## Fe5Ag5Cl8F12 (P63/mmc)
ML-DFT (r2SCAN) results
mean electron effective mass: 23 m_e

## CdBeSiS4 (I-4)
ML-r²SCAN+rVV10 results
mean electron effective mass: 0.5 m_e

## HeHf3As2O10 (P-1)
ML-r²SCAN+rVV10 results
mean electron effective mass: 2.5 m_e

## Sr(AsF6)F (P-1)
ML-r²SCAN+rVV10 results
mean electron effective mass: 1.0 m_e

## InCo2O5 (Pbam)
ML-r²SCAN+U results
mean electron effective mass: 3 m_e

## K10Co4O9 (P1)
ML-DFT (r2SCAN) results
mean electron effective mass: 1.0 m_e

## Cs3Rb3AgBiF13 (Cmm2)
ML-DFT (r2SCAN) results
mean electron effective mass: 11 m_e

## YNiO2 (R-3m)
ML-DFT (r2SCAN) results
mean electron effective mass: 1.5 m_e

## Ca4Bi2I9 (P-3c1)
ML-DFT (r2SCAN) results
mean electron effective mass: 1.4 m_e

## Si15H13Cl4N3Zn (C2/c)
ML-r²SCAN+rVV10 results
mean electron effective mass: 1.7 m_e

## Na2CeBiSeS3 (P21)
ML-r²SCAN+rVV10 results
mean electron effective mass: 0.8 m_e

## V3PH16C14O4 (P321)
ML-r²SCAN+rVV10 results
mean electron effective mass: 11 m_e